# Properties predicted by machine learning

ML-r2SCAN with HSE06's shift gives SiO2-Ta2O5-MgO glass (molar ratio 76.2:10.5:13.3) (remark: a learned potential made the glass; this method failed a lab check) a predicted band gap energy by the Tauc method of 5.3 eV.
ML-r2SCAN with HSE06's shift predicts that Al<sub>0.62</sub>Zr<sub>0.23</sub>La<sub>0.15</sub>O<sub>1.615</sub> glass (remark: a learned potential made the glass; this method failed a lab check) has a predicted band gap energy by the Tauc method of 5.7 eV.
ML-r2SCAN with HSE06's shift gives Si<sub>0.47</sub>Hf<sub>0.44</sub>Mg<sub>0.09</sub>O<sub>1.91</sub> glass (remark: a learned potential made the glass; this method failed a lab check) a predicted band gap energy by the Tauc method of 6.0 eV.
ML-r2SCAN with HSE06's shift gives ZrAlHfO<sub>x</sub>N<sub>y</sub> glass (Zr:Al:Hf = 67:23:10, O:N = 86:14) (remark: a learned potential made the glass; this method failed a lab check) a predicted band gap energy by the Tauc method of 4.0 eV.
ML-r2SCAN with HSE06's shift gives amorphous Si53Hf47 oxynitride with 25% N (remark: a learned potential made the glass; this method failed a lab check) a predicted band gap energy by the Tauc method of 4.4 eV.
ML-r2SCAN with HSE06's shift predicts that SiCaO<sub>x</sub>N<sub>y</sub> glass (Si:Ca = 62:38, O:N = 84:16) (remark: a learned potential made the glass; this method failed a lab check) has a predicted band gap energy by the Tauc method of 5.7 eV.
ML-r2SCAN with HSE06's shift predicts that amorphous Hf51Nb33Al10Mg6 oxide (remark: a learned potential made the glass; this method failed a lab check) has a predicted band gap energy by the Tauc method of 4.4 eV.
ML-r2SCAN with HSE06's shift predicts that Hf<sub>0.56</sub>Ba<sub>0.31</sub>Zr<sub>0.13</sub>O<sub>1.69</sub> glass (remark: a learned potential made the glass; this method failed a lab check) has a predicted band gap energy by the Tauc method of 5.4 eV.
ML-r2SCAN with HSE06's shift gives amorphous In68Ta23P9 oxide (remark: a learned potential made the glass; this method failed a lab check) a predicted band gap energy by the Tauc method of 3.5 eV.
ML-r2SCAN with HSE06's shift predicts that amorphous Ta65Zr18Ti17 oxide (remark: a learned potential made the glass; this method failed a lab check) has a predicted band gap energy by the Tauc method of 4.5 eV.
ML-r2SCAN with HSE06's shift gives BSrSiO<sub>x</sub>N<sub>y</sub> glass (B:Sr:Si = 82:12:6, O:N = 83:17) (remark: a learned potential made the glass; this method failed a lab check) a predicted band gap energy by the Tauc method of 5.7 eV.
ML-r2SCAN with HSE06's shift gives S<sub>15</sub>Sb<sub>33</sub>Se<sub>52</sub> glass (remark: a learned potential made the glass; this method failed a lab check) a predicted band gap energy by the Tauc method of 1.3 eV.
ML-r2SCAN with HSE06's shift predicts that amorphous Si67Hf27Zr6 oxide (remark: a learned potential made the glass; this method failed a lab check) has a predicted band gap energy by the Tauc method of 6.0 eV.
ML-r2SCAN with HSE06's shift gives amorphous Te69Ti25Zn6 oxide (remark: a learned potential made the glass; this method failed a lab check) a predicted band gap energy by the Tauc method of 3.6 eV.
ML-r2SCAN with HSE06's shift gives SiBAlO<sub>x</sub>N<sub>y</sub> glass (Si:B:Al = 63:27:10, O:N = 77:23) (remark: a learned potential made the glass; this method failed a lab check) a predicted band gap energy by the Tauc method of 5.8 eV.
ML-r2SCAN with HSE06's shift predicts that In<sub>36</sub>Se<sub>44</sub>Te<sub>20</sub> glass (remark: a learned potential made the glass; this method failed a lab check) has a predicted band gap energy by the Tauc method of 1.1 eV.
ML-r2SCAN with HSE06's shift gives amorphous Zr57Si27Ta16 oxide (remark: a learned potential made the glass; this method failed a lab check) a predicted band gap energy by the Tauc method of 5.1 eV.
ML-r2SCAN with HSE06's shift gives amorphous Ni71Al23Ge6 oxide (remark: a learned potential made the glass; this method failed a lab check) a predicted band gap energy by the Tauc method of 4.1 eV.
ML-r2SCAN with HSE06's shift gives Ge<sub>42</sub>S<sub>29</sub>Se<sub>29</sub> glass (remark: a learned potential made the glass; this method failed a lab check) a predicted band gap energy by the Tauc method of 1.3 eV.
ML-r2SCAN with HSE06's shift gives As<sub>14</sub>Se<sub>31</sub>Te<sub>55</sub> glass (remark: a learned potential made the glass; this method failed a lab check) a predicted band gap energy by the Tauc method of 0.7 eV.
ML-r2SCAN with HSE06's shift gives In<sub>8</sub>S<sub>42</sub>Si<sub>23</sub>Te<sub>27</sub> glass (remark: a learned potential made the glass; this method failed a lab check) a predicted band gap energy by the Tauc method of 1.4 eV.
ML-r2SCAN with HSE06's shift gives amorphous Hf86Nb8Ga6 oxide (remark: a learned potential made the glass; this method failed a lab check) a predicted band gap energy by the Tauc method of 4.6 eV.
ML-r2SCAN with HSE06's shift predicts that SiAlO<sub>x</sub>N<sub>y</sub> glass (Si:Al = 57:43, O:N = 94:6) (remark: a learned potential made the glass; this method failed a lab check) has a predicted band gap energy by the Tauc method of 6.2 eV.
ML-r2SCAN with HSE06's shift gives amorphous Sn75B25 oxynitride with 71% N (remark: a learned potential made the glass; this method failed a lab check) a predicted band gap energy by the Tauc method of 1.8 eV.